# Properties predicted by machine learning for known or invented materials (not first-principles results)

We ran ML-r2SCAN+rVV10 with HSE06 band edges on an Ag atom occupying a Ca lattice site in ordered Sr₀.₅Ca₀.₅Se (P4/nmm) (in the growth limit that most favours this defect) (remark: further charges may be stable) and found that its midgap formation energy is 0.5 eV. When MnNbO₃F (P2₁/m) is calculated with ML-r2SCAN+U, the effective hole mass is 14 m_0. When Fm-3m argon (100)/R-3m sodium lutetium sulfide (10-14) is calculated with ML-r2SCAN+rVV10 (remark: this method failed a lab check), the work of interfacial separation is 0.1 J/m². When a (001) slab of Ba₂La₂Se₅ (Pnma) is calculated with ML-r²SCAN, the surface energy γ is 0.5 J/m². When NaNdTi₂O₆ (Pmc2₁) is calculated with ML-DD-r2SCANH (remark: 4f levels left out), the estimated Eg is 4.8 eV. We ran ML-DD-RSH-CAM on F on O's site in Ca2PdO4 (Pbam) (remark: further charges may be stable) and found that its (+1/0) defect level above the top of the valence band is 1.7 eV. When a ruthenium aluminide (110) coating on lithium niobate-structured lithium tantalate (11−20) is calculated with ML-r2SCAN+rVV10 with HSE06 band edges, the n-type barrier height is 1.5 eV. We ran ML-r²SCAN on alumina with a La₃Pd metal gate (remark: a learned potential made the glass; this method failed a lab check) and found that its effective metal work function is 3.4 eV. When TaRuGe (Pnma) is calculated with ML-r²SCAN (remark: without LO-TO splitting), the ω_max(Γ) is 286 cm^-1. When amorphous In65Zn19Al16 oxide is calculated with ML-r2SCAN+rVV10 (remark: a learned potential made the glass), the mass density ρm is 6.2 g cm⁻³. We ran ML-r²SCAN on a neutral Te vacancy in Y3Sb2Te (Immm) (Te-rich) and found that its E_form is 4.2 eV. When an O vacancy defect in Ca₂Al₂Zr₂O₉ (Pbcn) is calculated with ML-r2SCAN with HSE06 band edges (remark: further charges may be stable), the (0/-1) defect level above the top of the valence band is 5.7 eV. When Cs₂LiBAs₂ (C2/m) is calculated with ML-r2SCAN+rVV10, the formation energy is -0.6 eV atom⁻¹. We ran ML-r2SCAN+rVV10 with HSE06 band edges on monolayer tin disulfide/lead (100) (remark: this method failed a lab check) and found that its n-type barrier height is 0.2 eV. We ran ML-r²SCAN on amorphous SiO2/HfO2 with an oxide layer of 50% Eu and 50% La (remark: a learned potential made the glass; this method failed a lab check; the HfO2 is largely crystalline) and found that its Vth shift is -0.55 V. When a single titanium impurity atom in gold (P4₁32) is calculated with ML-r²SCAN, the ΔH_sol (elemental solute reference) is -1.2 eV. When a rhodium (001) coating on antifluorite-structured sodium oxide (111) is calculated with ML-r2SCAN+rVV10 with HSE06 band edges, the n-type barrier height is 2.5 eV. We ran ML-HSE06 on a (01-1) slab of TlVF₆ (P-1) (from the bulk band edges) and found that its ionization potential is 9.6 eV. When the β-AlGa₀.₅In₀.₅O₃/β-Al₁.₂₅In₀.₅Ga₀.₂₅O₃ heterojunction, (010) orientation, at the in-plane lattice constant of β-Ga₂O₃ is calculated with an ML model of a dielectric-dependent hybrid+SOC (remark: this method failed a lab check), the conduction-band offset (β-Al₁.₂₅In₀.₅Ga₀.₂₅O₃ minus β-AlIn₀.₅Ga₀.₅O₃) is 0.4 eV. We ran ML-HSE06 on Ti₄Sn₁₄IrNbO₄₀ (P-1) and found that its estimated Eg is 2.1 eV. We ran ML-r2SCAN+rVV10 on a neutral O vacancy defect in Rb₂NbOCl₅ (I4mm) (in the oxygen-rich limit) and found that its E_form is 4.7 eV. When RbY₂CuS₄ (Cmcm) is calculated with ML-r2SCAN+rVV10, the formation energy is -1.9 eV atom⁻¹. When AgZn₂GaTe₄ (I-42m) is calculated with ML-r²SCAN, the static dielectric constant ε0 is 11. When a stack with a mixed oxide of aluminum (50%) and lithium (50%) between amorphous SiO₂ and amorphous HfO₂ is calculated with ML-r²SCAN (remark: a learned potential made the glass; this method failed a lab check; the HfO2 is largely crystalline), the Vth shift is -0.51 V. When TlSbS2 (I4/mcm) is calculated with ML-r²SCAN, the incompressibility is 23 GPa. We ran an ML model of a dielectric-dependent hybrid+SOC on the potassium tantalate/Pb₀.₅Sr₀.₅HfO₃ heterojunction, (001) orientation, at the in-plane lattice constant of PrScO₃ (remark: this method failed a lab check) and found that its valence-band offset (KTaO₃ minus Sr₀.₅Pb₀.₅HfO₃) is -0.9 eV. We ran ML-r2SCAN, quasi-harmonic to first order on Sc2PdP (Cmcm) and found that its r²SCAN orientation-averaged coefficient of linear thermal expansion at 300 K is 11 ppm/K. We ran ML-HSE06 on Zn2Sn3Te5 (R3m) and found that its estimated Eg is 0.7 eV. We ran ML-r²SCAN on a single silicon impurity atom in ω-titanium and found that its ΔH_sol (elemental solute reference) is -1.3 eV. We ran ML-r2SCAN on a learned potential's paths on Scᵢ migration in Sc₃IrC (Pm-3m) (path: the easiest) and found that its migration energy ΔEm is 0.6 eV. When PtC₁₀N₂H₈Cl₂F₂ (P-1) is calculated with ML-r2SCAN+rVV10, the effective hole mass is 8 m_0. When crystalline AlRh on amorphous Al2O3 is calculated with ML-r²SCAN (remark: a learned potential made the glass; this method failed a lab check), the effective metal work function is 4.4 eV.